We used a machine-learned model to estimate what the named method would give for every value below; these are not calculations or measurements. Some random noise has been added.

Based on ML-r²SCAN+rVV10, the interfacial work of separation (both surfaces relaxed, impurity retained by the one that binds it more strongly) for iridium(111) deposited over P at a dose of 3.7e14 cm^-2 on B-terminated vanadium diboride (0001) (remark: this method has passed no lab check, and failed one on pairs that react) is estimated at about 1.99 J/m^2.
Result for Sb(La)-As(O) in hexagonal La2O3, ML-HSE level, pairing energy (neutral defects, > 0 is attractive): 2.9 eV.
The ML-r²SCAN functional places the segregation energy (final minus initial energy as the dopant leaves the semiconductor interior for the best interface site) for cadmium on silicon(001) with the C_Si substitutional defect at the interface (remark: an idealized interface) at -0.25 eV.
Result for the nickel monoaluminide (110)-on-lanthanum scandate (100) interface carrying Mn impurities at 8.7e14 cm⁻² (remark: this method failed a lab check: a work of adhesion's change between two substrates), ML-r²SCAN+rVV10 level, relaxed work of separation: 1.9 J/m^2.
Note on the tantalum digermanide/silicon(001) heterointerface hosting a single Cu interstitial (remark: an idealized interface): interfacial segregation energy with ML-r²SCAN is -1.6 eV.
ML-HSE puts the association energy (neutral pair from neutral constituents, positive if bound) for the Sb–Al complex (Sb_Ge–Al_i) in zinc-blende Si0.5Ge0.5 (compositionally ordered alloy) at 0.3 eV.
In ML-r²SCAN, the segregation energy per dopant atom associated with one Ti atom in an interstitial position at the interface of SiGe(110) with an overlayer of Ru2Si (remark: an idealized interface) is -2.0 eV.
Based on ML-HSE, the binding energy (positive if they attract) (between neutral defects) for the O-Pd pair (O_N–Pd_i) in wurtzite gallium nitride is estimated at about 1.9 eV.
The interface segregation energy (referenced to the dopant inside the semiconductor, negative if the best interface site attracts it) obtained with ML-r²SCAN for a single C atom replacing Si at the zirconium digermanide (C49)/SiGe(110) interface (remark: an idealized interface) is about -0.21 eV.
For a single Ga atom replacing Si at the interface between lutetium and SiGe(001) (remark: an idealized interface), the minimum segregation energy (interface minus semiconductor interior, at the most favourable site) expected from ML-r²SCAN is about -0.3 eV.
System: the Al0.6Ti0.4O1.7/silicon(001) interface with a single Pd interstitial (remark: an idealized interface; a learned potential made the glass); functional: ML-r²SCAN; solute segregation energy (energy with the dopant at its preferred interface site less that with it in the semiconductor): -0.33 eV.
Density functional theory with ML-HSE puts the E_b (neutral pair from neutral constituents, positive means attraction) for interstitial Mn next to interstitial S in HfSiO4 (I41/amd) at about 3.98 eV.
[ML-HSE] The trapping energy (energy released when the neutral cluster binds one more neutral interstitial) for interstitial Ru trapped by a cluster of three Zn substituted next to a vacancy in α-germanium is 2.1 eV.
In the case of a Ta–vacancy defect pair (Ta_i–V_O) in hexagonal La2O3 (P-3m1, No. 164), the E_bind (neutral pair from neutral constituents, isolated defects minus complex) from ML-HSE is 0.9 eV.
